Estimates for ideal, clean interfaces

ML-r2SCAN+rVV10 run on Sc5Ge3(0001)/SmSI(0001) interface (remark: this method failed a lab check: work of separation) finished: ideal work of separation (W_sep) = 1.01 J/m^2
ML-r2SCAN+rVV10 run on P63/mmc Ti3Al(10-10) on Fdd2 Y3Ge5(010) finished: ideal work of separation (W_sep) = 2.74 J/m^2
ML-r2SCAN+rVV10 run on Nd2O2Te(103)/SrF2(110) interface finished: ideal work of separation (W_sep) = 0.77 J/m^2
ML-r2SCAN+rVV10 run on Cr2AlC(0001)/hexagonal ZnS(10-10) interface (remark: this method failed a lab check: work of separation) finished: ideal work of separation (W_sep) = 2.02 J/m^2
ML-r2SCAN+rVV10 run on Ni(111) on a N-terminated TaN(10−12) (tungsten carbide type) substrate (remark: this method has passed no lab check, and failed one on pairs that react) finished: separation work = 2.88 J/m^2
ML-r2SCAN+rVV10 run on Y2BiO2(001)/LiOH(001) interface (remark: this method failed a lab check: work of separation) finished: ideal work of separation (W_sep) = 0.91 J/m^2
ML-r2SCAN+rVV10 run on Tb(0001)/LaRu2(111) interface finished: ideal work of separation (W_sep) = 2.99 J/m^2
ML-r2SCAN+rVV10 run on P63/mmc Re(0001) on P21/c La2SiO5(10-1) (remark: this method failed a lab check: work of separation) finished: ideal work of separation (W_sep) = 1.32 J/m^2
ML-r2SCAN+rVV10 run on InNbO4(010)/SrCaSn(100) interface finished: ideal work of separation (W_sep) = 1.53 J/m^2
ML-r2SCAN+rVV10 run on ZrPtGe(001)/MoSi2(110) interface finished: ideal work of separation (W_sep) = 3.52 J/m^2
ML-r2SCAN+rVV10 run on K(111)/CaF2(111) interface (remark: this method failed a lab check: work of separation) finished: ideal work of separation (W_sep) = 0.34 J/m^2
ML-r2SCAN+rVV10 run on CuAl(11-2)/Re(10-11) interface finished: ideal work of separation (W_sep) = 4.5 J/m^2
ML-r2SCAN+rVV10 run on BaAg5(0001)/Hf(0001) interface finished: ideal work of separation (W_sep) = 2.84 J/m^2
ML-r2SCAN+rVV10 run on Ir(001) on an Al-terminated 211 MAX-structured Nb2AlC(0001) substrate (remark: this method has passed no lab check, and failed one on pairs that react) finished: separation work = 5.93 J/m^2
ML-r2SCAN+rVV10 run on I41/amd Mo2N(100) on I4/mmm Ba2ZnN2(001) (remark: this method failed a lab check: work of separation) finished: ideal work of separation (W_sep) = 1.26 J/m^2
ML-r2SCAN+rVV10 run on YSi(001)/GaAs(110) interface (remark: this method failed a lab check: work of separation) finished: ideal work of separation (W_sep) = 1.13 J/m^2
ML-r2SCAN+rVV10 run on Fd-3m LaRu2(100) on I4/mmm Hf3Te2(001) finished: ideal work of separation (W_sep) = 1.56 J/m^2
ML-r2SCAN+rVV10 run on CuMnAs(100)/Pd(111) interface finished: ideal work of separation (W_sep) = 3.68 J/m^2
ML-r2SCAN+rVV10 run on TaAs(101)/hexagonal CdS(10-10) interface (remark: this method failed a lab check: work of separation) finished: ideal work of separation (W_sep) = 1.16 J/m^2
ML-r2SCAN+rVV10 run on Pm-3m ScRh3(110) on Fd-3m MgAl2O4(100) (remark: this method failed a lab check: work of separation) finished: ideal work of separation (W_sep) = 2.54 J/m^2
ML-r2SCAN+rVV10 run on NiSb2(010)/LaN(100) interface (remark: this method failed a lab check: work of separation) finished: ideal work of separation (W_sep) = 1.11 J/m^2
ML-r2SCAN+rVV10 run on Pt2Ge(11-21)/Pt3Si(11-1) interface finished: ideal work of separation (W_sep) = 2.94 J/m^2
ML-r2SCAN+rVV10 run on KO(110)/Ca3WO6(10-1) interface finished: ideal work of separation (W_sep) = 0.77 J/m^2
ML-r2SCAN+rVV10 run on SrGa4(101)/PtSn2(111) interface finished: ideal work of separation (W_sep) = 1.29 J/m^2
ML-r2SCAN+rVV10 run on Hf(0001) on SiO2(100) (rutile structure) (remark: this method failed a lab check: a work of adhesion's change between two substrates) finished: separation work = 1.41 J/m^2
ML-r2SCAN+rVV10 run on ZrTe(11-20)/PbTe(100) interface (remark: this method failed a lab check: work of separation) finished: ideal work of separation (W_sep) = 0.97 J/m^2
ML-r2SCAN+rVV10 run on Sr2Sn(001)/CdSiAs2(110) interface finished: ideal work of separation (W_sep) = 1.13 J/m^2
ML-r2SCAN+rVV10 run on Fd-3m SrPd2(110) on P6/mmm YB2(10-11) finished: ideal work of separation (W_sep) = 2.52 J/m^2
ML-r2SCAN+rVV10 run on La2O2S(0001)/Rb2PtS2(011) interface finished: ideal work of separation (W_sep) = 0.42 J/m^2
ML-r2SCAN+rVV10 run on P4mm BaTiO3(110) on P43212 Cu2S(100) finished: ideal work of separation (W_sep) = 0.69 J/m^2
ML-r2SCAN+rVV10 run on Fe(110) on an ilmenite-structured ZnTiO3(10−14) substrate (remark: this method failed a lab check: a work of adhesion's change between two substrates) finished: separation work = 1.82 J/m^2
ML-r2SCAN+rVV10 run on RhSi(110)/tetragonal MoO2(100) interface finished: ideal work of separation (W_sep) = 1.23 J/m^2